Machine-learning estimates for materials that may not exist

We ran ML-HSE06 with spin–orbit coupling on the InxGa1−xAs (x = 0.25)/AlxGa1−xAs (x = 0.5625) heterojunction on a (110) GaP0.875Sb0.125 substrate (remark: this method failed a lab check) and found that its conduction-band offset (Al0.5625Ga0.4375As minus In0.25Ga0.75As) is 0.19 eV.
We ran ML-DFT (r2SCAN) on a neutral Sr vacancy in Sr2Gd3Sc3O11 in Cmc21 (Sr-rich) and found that its formation enthalpy is 8.59 eV.
When Na2HfTe3O12 in R-3m is calculated with ML-DFT (r2SCAN) (remark: without LO-TO splitting), the highest optical phonon frequency at Γ is 883 1/cm.
We ran ML-r2SCAN+rVV10 on the (103) face of tetragonal HgGe2Bi2 in I4/mmm and found that its γ_surf is 0.44 J/m^2.